Machine-learning estimates, not calculations

Crystal  Functional  Remark  Work of separation [J/m²]
Pnma Ni2Si(001) on Cmcm MgTi2O5(001)  estimated r2SCAN+rVV10  this method failed a lab check: work of separation  1.6
PbSe(110) (Fm-3m) with a WC(11-20) (P-6m2) overlayer  estimated r2SCAN+rVV10  this method failed a lab check: work of separation  1.8
Ga2O3(0001) (R-3c) with a ZnPdF6(0001) (R-3) overlayer  estimated r2SCAN+rVV10  -  1.5
NaH(100) (Fm-3m) with a V3Sb(100) (Pm-3n) overlayer  estimated r2SCAN+rVV10  this method failed a lab check: work of separation  1
RuAl(110) on Sc2O3(110) (bixbyite structure)  estimated r2SCAN+rVV10  this method failed a lab check: a work of adhesion's change between two substrates  1.4
film of Li(110) on HfSi(111)  estimated r2SCAN+rVV10  this method has passed no lab check, and failed one on pairs that react  1.9
OsAs2(101) (Pnnm) with a CoPt(001) (P4/mmm) overlayer  estimated r2SCAN+rVV10  this method failed a lab check: work of separation  3.2
Cu(001) on TiO2(110) (rutile structure)  estimated r2SCAN+rVV10  this method failed a lab check: a work of adhesion's change between two substrates  1.4
RbErO2(0001) (R-3m) with an IrGe4(0001) (P3_121) overlayer  estimated r2SCAN+rVV10  this method failed a lab check: work of separation  0.5
P42/mnm SnO2(101) on Fdd2 PdF4(110)  estimated r2SCAN+rVV10  -  1.1
CuRhO2(01-12) (R-3m) with a GaAs(110) (F-43m) overlayer  estimated r2SCAN+rVV10  -  1.2
Pt3Si(10-1) (C2/m) with a CoPt(100) (P4/mmm) overlayer  estimated r2SCAN+rVV10  -  3.7
NiAl(110) (Pm-3m) with a Mo2GaC(10-10) (P6_3/mmc) overlayer  estimated r2SCAN+rVV10  -  2.1
CuBr(110) (F-43m) with a Cu3NbSe4(110) (P-43m) overlayer  estimated r2SCAN+rVV10  -  0.5
BAs(110) (F-43m) with a PtSb(10-10) (P6_3/mmc) overlayer  estimated r2SCAN+rVV10  this method failed a lab check: work of separation  0.7
KMgF3(110) (Pm-3m) with a Sr2NBr(10-14) (R-3m) overlayer  estimated r2SCAN+rVV10  -  0.6